Machine-learning estimates, not calculations

1. fcc Cu (110) on hexagonal Pt2Si3 (10-10): surrogate r2SCAN+rVV10 work of separation 2.85 J/m2
2. cubic TbHg (100) on defect chalcopyrite ZnAl2Te4 (100): surrogate r2SCAN+rVV10 (remark: this method failed a lab check: work of separation) work of separation 1.7 J/m2
3. Pca21 ZrO2(110) on R-3m B(01-12): surrogate r2SCAN+rVV10 work of separation 3.21 J/m2
4. C2/m In2Ge2O7(111) on I41/amd HfSiO4(110): surrogate r2SCAN+rVV10 work of separation 1.56 J/m2
5. hexagonal AgCoO2 (0001) on trigonal CaZn2P2 (10-11): surrogate r2SCAN+rVV10 work of separation 1.62 J/m2
6. bct In (101) on rhombohedral Ba3Nb2O8 (01-12): surrogate r2SCAN+rVV10 (remark: this method failed a lab check: work of separation) work of separation 0.5 J/m2
7. tetragonal Mo2B (211) on hexagonal Ru (0001): surrogate r2SCAN+rVV10 work of separation 5.54 J/m2
8. hexagonal Re (0001) on CaF2-type NiSi2 (111): surrogate r2SCAN+rVV10 work of separation 3.98 J/m2
9. hexagonal Ho (10-11) on α-W (110): surrogate r2SCAN+rVV10 work of separation 3.58 J/m2
10. monoclinic TiO (20-1) on cubic PbS (110): surrogate r2SCAN+rVV10 (remark: this method failed a lab check: work of separation) work of separation 1.34 J/m2
11. hexagonal WC (10-10) on orthorhombic Pd3Te2 (010): surrogate r2SCAN+rVV10 work of separation 2.53 J/m2
12. Fm-3m TaC(100) on Fm-3m YSe(100): surrogate r2SCAN+rVV10 work of separation 1.3 J/m2
13. hexagonal TaB2 (0001) on orthorhombic LaScO3 (100): surrogate r2SCAN+rVV10 (remark: this method failed a lab check: work of separation) work of separation 2.05 J/m2
14. oP10-CrB4 (001) on hexagonal Cd (0001): surrogate r2SCAN+rVV10 work of separation 1.87 J/m2
15. body-centered cubic Li (111) on hexagonal TaB2 (0001): surrogate r2SCAN+rVV10 work of separation 3.56 J/m2
16. Fm-3m ScAs(100) on F-43m GaAs(100): surrogate r2SCAN+rVV10 (remark: this method failed a lab check: work of separation) work of separation 1.39 J/m2
17. full-Heusler Co2FeAl (110) on tetragonal Bi2O2Se (103): surrogate r2SCAN+rVV10 (remark: this method failed a lab check: work of separation) work of separation 1.62 J/m2
18. CrB-type TaB (010) on tetragonal TaRu (110): surrogate r2SCAN+rVV10 work of separation 5.75 J/m2
19. R-3m Bi(01-12) on I-42d AgInTe2(001): surrogate r2SCAN+rVV10 (remark: this method failed a lab check: work of separation) work of separation 0.49 J/m2
20. P6/mmm NbB2(10-11) on P63/mmc Ti2InN(0001): surrogate r2SCAN+rVV10 work of separation 4.49 J/m2
21. P4/mmm TlAlF4(001) on Fm-3m MgS(100): surrogate r2SCAN+rVV10 work of separation 0.27 J/m2
22. orthorhombic Y3Ge5 (001) on orthorhombic PtGe2 (110): surrogate r2SCAN+rVV10 work of separation 1.72 J/m2
23. CuPd (110)/TaB (101): surrogate r2SCAN+rVV10 (remark: this method has passed no lab check, and failed one on pairs that react) work of separation 3.83 J/m2
24. tetragonal CuAl2 (101) on orthorhombic ZnSb (001): surrogate r2SCAN+rVV10 (remark: this method failed a lab check: work of separation) work of separation 1.32 J/m2